This document contains no calculations or measurements, only machine-learned estimates of what each named method would give. Some random noise has been added.

Entry for CuAu(101) in contact with tetragonal zirconia-structured ZrO2(001) across an interface containing 1.2e15 H atoms per square centimetre (remark: not checked against measurements): surrogate DFT (r2SCAN) relaxed film-substrate work of separation = 0.19 J m-2.
The surrogate DFT (r2SCAN) result for the interfacial work of separation (both surfaces relaxed, impurity retained by the one that binds it more strongly) of the Sn(100)/Sc-terminated ScB2(0001) interface after the addition of 5.4 atoms/nm² of S (remark: not checked against measurements) is about 0.4 J m-2.
For the relaxed work of separation (cost per unit area of detaching the film, with the impurity on the more favourable face) of Pd(001) on corundum-structured Al2O3(11-20) with Zr at a coverage of 0.78 ML where the two meet (remark: this method failed a lab check: a work of adhesion's change between two substrates), surrogate r2SCAN+rVV10 yields 2.6 J m-2.
The table lists the surrogate DFT (r2SCAN) separation energy per unit area (after relaxation, impurity kept on the side that minimizes the energy) for Rh(111) on Li2CO3(001) with 8.5 atoms of S per square nanometre where the two meet (remark: not checked against measurements) as about 0.08 J m-2.
The surrogate DFT (r2SCAN) data give the work of separation (relaxed separated slabs minus the joined interface, per unit area, with the impurity on its preferred side) for the interface between Nb(110) and Mo2C(111) containing 1.1e15 F atoms per square centimetre (remark: not checked against measurements) as 0.74 J m-2.
